Values estimated by a neural network for possibly hypothetical materials (not first-principles results):

CaLa2MnN4 (space group Cmcm) by ML-r²SCAN => Pugh's ductility index (B/G) 2.29
Ca$_{2}$SrN$_{2}$ (space group I4/mmm) by ML-r²SCAN => Pugh's ductility index (B/G) 1.95
Ir$_{2}$InGeO$_{6}$ (space group P1) by ML-r²SCAN+U => Pugh's ductility index (B/G) 2.72
LaH (space group P$\bar{3}$m1) by ML-r²SCAN => Pugh's ductility index (B/G) 2.14
Rb$_{3}$Cu$_{2}$HgF$_{9}$ (space group P$\bar{3}$m1) by ML-r²SCAN => Pugh's ductility index (B/G) 2.66
Cr2Ni2Zn3 (space group C2/m) by ML-r²SCAN => Pugh's ductility index (B/G) 2.08
Nb$_{2}$CuAl (space group P4/mmm) by ML-r²SCAN => Pugh's ductility index (B/G) 3.61
La$_{6}$Zn$_{5}$Sb (space group I4/mmm) by ML-r²SCAN => Pugh's ductility index (B/G) 2.14
Sm2Pt3Ga4Sn (space group P-4m2) by ML-r²SCAN => Pugh's ductility index (B/G) 3.74
BaLiAlGe$_{5}$O$_{12}$ (space group Cm) by ML-r²SCAN => Pugh's ductility index (B/G) 1.84
Mo$_{4}$InZn (space group P4/mmm) by ML-r²SCAN => Pugh's ductility index (B/G) 2.00
La2Cu3RhSi4 (space group P-4m2) by ML-r²SCAN => Pugh's ductility index (B/G) 1.94